These calculated values have been blurred a little, so none is exact

formula & case & functional & remark & result \\
\hline
cubic GaAs & nearest-neighbor pair of an As vacancy and Sn replacing a Ga atom & approximate HSE06 & Sn_Ga–v_As(-1) can rearrange into a lower defect; Sn_Ga–v_As can rearrange into a lower defect; v_As can rearrange into a lower defect & fixed-charge binding energy for Sn_Ga(+1) + v_As(-1) + e⁻ → Sn_Ga–v_As(-1) 1.37 eV \\
diamond & Be on C's site next to Sn on C's site & approximate HSE06 & - & energy gain upon Be_C(-2) + Sn_C(0) → Be_C–Sn_C(-2) -1.06 eV \\